Surrogate-model predictions (not calculations).

Calculations on Pd₆AlNb (Pmm2, #25) with ML-DFT-r2SCAN yield a lowest plasmon frequency of 12.8 eV. With ML-DFT-r2SCAN, we obtain for MgZr2Sn (I4/mmm) a lowest plasmon frequency of 15.5 eV. Calculations on PtMg₉Zn₃ (C2/m, #12) with ML-DFT-r2SCAN yield a lowest plasmon frequency of 11.6 eV. With ML-DFT-r2SCAN, we obtain for Sr₆PdAu₂ (Pnnm, #58) a lowest plasmon frequency of 4.5 eV. With ML-DFT-r2SCAN, we obtain for AlZn7Cu4Ni3 (P-1) a lowest plasmon frequency of 13.8 eV. Calculations on Sr5Ag2Ba (I4/mcm) with ML-DFT-r2SCAN yield a lowest plasmon frequency of 5.1 eV. With ML-DFT-r2SCAN, we obtain for PtFe₂CuN (Pc, #7) a lowest plasmon frequency of 14.4 eV. With ML-DFT-r2SCAN, we obtain for La₂Pd₃AgGa₄ (P4̄m2, #115) a lowest plasmon frequency of 12.4 eV. With ML-DFT-r2SCAN, we obtain for YZr₃ (Pmmn, #59) a lowest plasmon frequency of 9.1 eV. With ML-DFT-r2SCAN, we obtain for L21 Pd₂HfIn a lowest plasmon frequency of 12.7 eV. Calculations on CeCo₂Ge₂ (I4/mmm, #139) with ML-DFT-r2SCAN yield a lowest plasmon frequency of 16.1 eV. With ML-DFT-r2SCAN, we obtain for Zr₃Ir₂Rh (P4/mmm, #123) a lowest plasmon frequency of 12.6 eV.